Estimates, from a fitted model

Columns: ML-estimated room-temperature thermal conductivity [W/(cm K)]; ML-estimated coefficient of thermal expansion [10⁻⁶/K]; ML-estimated volume per atom [Å³/atom]; ML-estimated bulk modulus [GPa]
Bi3Fe2YCa6O14, 0.0135 11.5 14.37 90
ZnCu2GeOsS6, 0.0206 8.8 18.60 72
Pt2AgS4, 0.0369 8.2 18.89 90
Tl3Mn2Li3K2Br12, 0.00396 30.9 30.7 15
SnCd2, 0.378 21.5 25.5 46
K3AgTe2, 0.0109 28.9 39.9 16
NdTePd, 0.072 15.0 24.3 76
trigonal Bi2Rb3Cl9 [P-3m1], 0.00385 33.4 32.2 15
rhombohedral Tl3AsO3 [R3m], 0.0077 22.8 20.3 27
rhombohedral SnBi2Se4 [R-3m], 0.0077 17.0 27.9 43
Cu3NbS3.78Se0.22, 0.0343 11.5 20.4 44
SnCdSb2, 0.0341 5.8 33.9 48
Tb2OSe2, 0.0201 11.6 21.5 80
La3Yb9Nb3GaO27, 0.0202 8.4 13.09 150
K0.93Ag0.07InSe2, 0.0084 20.9 29.2 23
NiSnTm0.5Zr0.5, 0.057 11.1 19.49 110
Mg0.25Ca0.75SiN2Yb0.02O0.03, 0.071 5.6 11.90 150
Hg6As4PbF6, 0.0128 23.5 19.87 48
tetragonal GeSiO4 [I41/amd], 0.134 5.7 11.39 110
Tl3AgSe2, 0.00346 23.2 27.4 29
HgMg3S4 [P-43m], 0.0264 4.6 23.0 60
ZnGeAsP, 0.097 7.1 21.2 75
Na2KRhF6, 0.0146 28.9 14.19 42
yttrium sesquiselenide (Y2Se3), 0.0259 10.0 27.8 55
YLi3S3, 0.0313 17.3 18.49 48
Ba2B2S5, 0.0125 15.6 24.3 31
CrSi0.68Ge0.32Te3, 0.0118 12.4 26.9 36
NiPPt, 0.108 11.8 12.70 200
Ba1.004Mg0.982Co0.011Mn0.003C1.96Zr0.04O6, 0.0296 16.2 12.09 70
CrIO, 0.058 15.1 20.4 30
Zr0.6Ti0.4NiSb, 0.054 11.3 17.80 120
Ba3In2P4, 0.0147 11.9 29.7 43